Estimates for ideal, clean interfaces

Task: estimate the ML-estimated r²SCAN+rVV10 result for PtGe₂(101) (Pnnm) on top of Ag(110) (Fm3̄m).
Answer: work of separation 1.83 J/m²

Q: What does ML-estimated r²SCAN+rVV10 give for Im-3m Li(100) on R-3m B(01-12) (remark: this method failed a lab check: work of separation)?
A: The work of separation is 3.45 J/m².

Task: estimate the ML-estimated r²SCAN+rVV10 result for P4/nmm ZrSiS(001) on Fm-3m La(110).
Answer: work of separation 1.83 J/m²

Task: estimate the ML-estimated r²SCAN+rVV10 result for PtSn₂(110) (Fm3̄m) on top of RhSi(110) (P2₁3).
Answer: work of separation 2.13 J/m²

Task: estimate the ML-estimated r²SCAN+rVV10 result for R-3m MgCN2(01-12) on P42/mnm SnO2(100).
Answer: work of separation 0.62 J/m²

Task: estimate the ML-estimated r²SCAN+rVV10 result for Fd-3m ZrW2(110) on P-4m2 Si3Ge(112) [diamond structure (110)] (remark: this method failed a lab check: work of separation).
Answer: work of separation 4.47 J/m²

Q: What does ML-estimated r²SCAN+rVV10 give for SiTe₂(0001) (P3̄m1) on top of CdO(100) (Fm3̄m) (remark: this method failed a lab check: work of separation)?
A: The work of separation is 0.53 J/m².

Task: estimate the ML-estimated r²SCAN+rVV10 result for PtSn₂(110) (Fm3̄m) on top of PdS(101) (P4₂/m) (remark: this method failed a lab check: work of separation).
Answer: work of separation 1.41 J/m²

Task: estimate the ML-estimated r²SCAN+rVV10 result for PbTi₃O₇(001) (P2₁/m) on top of LuTaO₄(010) (P2/c).
Answer: work of separation 1.21 J/m²

Q: What does ML-estimated r²SCAN+rVV10 give for a Ta(110) coating on ζ-Fe2N-type Mo₂C(111) (remark: this method has passed no lab check, and failed one on pairs that react)?
A: The work of separation is 4.46 J/m².

Task: estimate the ML-estimated r²SCAN+rVV10 result for Ta₅Ge₃(110) (I4/mcm) on top of ScPtSb(110) (F4̄3m) (remark: this method failed a lab check: work of separation).
Answer: work of separation 2.92 J/m²

Q: What does ML-estimated r²SCAN+rVV10 give for Fm-3m ZrB12(100) on Fd-3m YPt2(100)?
A: The work of separation is 3.76 J/m².

Q: What does ML-estimated r²SCAN+rVV10 give for Ir(001) on MgB-ended MgB2(10−14) (aluminium diboride structure) (remark: this method has passed no lab check, and failed one on pairs that react)?
A: The work of separation is 4.24 J/m².

Q: What does ML-estimated r²SCAN+rVV10 give for NiSb₂(010) (Pnnm) on top of TiAl₃(112) (I4/mmm)?
A: The work of separation is 1.72 J/m².

Task: estimate the ML-estimated r²SCAN+rVV10 result for YbPd(111) (Pm3̄m) on top of SrF₂(111) (Fm3̄m) (remark: this method failed a lab check: work of separation).
Answer: work of separation 0.83 J/m²

Q: What does ML-estimated r²SCAN+rVV10 give for ScB₂(101̄1) (P6/mmm) on top of Si₂CN₄(100) (Aea2) (remark: this method failed a lab check: work of separation)?
A: The work of separation is 2.06 J/m².

Q: What does ML-estimated r²SCAN+rVV10 give for Co₂FeAl(110) (Fm3̄m) on top of Co₂MnGe(110) (Fm3̄m)?
A: The work of separation is 5.5 J/m².

Task: estimate the ML-estimated r²SCAN+rVV10 result for ZrTe(112̄0) (P6̄m2) on top of Sb(011̄5) (R3̄m).
Answer: work of separation 1.13 J/m²

Q: What does ML-estimated r²SCAN+rVV10 give for Pd(111) on CdF2(110) (fluorite structure) (remark: this method failed a lab check: a work of adhesion's change between two substrates)?
A: The work of separation is 1.1 J/m².

Q: What does ML-estimated r²SCAN+rVV10 give for CuAl(001) (C2/m) on top of HfIr₃(100) (Pm3̄m)?
A: The work of separation is 6.06 J/m².

Task: estimate the ML-estimated r²SCAN+rVV10 result for NdTe(100) (Fm3̄m) on top of YSi₂(001) (I4₁/amd).
Answer: work of separation 1.23 J/m²

Q: What does ML-estimated r²SCAN+rVV10 give for Ta₂N(101̄0) (P3̄1m) on top of Cu₂GeTe₃(010) (Imm2)?
A: The work of separation is 2.25 J/m².

Q: What does ML-estimated r²SCAN+rVV10 give for YP(100) (Fm3̄m) on top of Na₂S(111) (Fm3̄m) (remark: this method failed a lab check: work of separation)?
A: The work of separation is 0.45 J/m².

Q: What does ML-estimated r²SCAN+rVV10 give for ScAlN₂(110) (Pmc2₁) [wurtzite (10-10)] on top of ScAlCO(011̄2) (R3̄m)?
A: The work of separation is 1.71 J/m².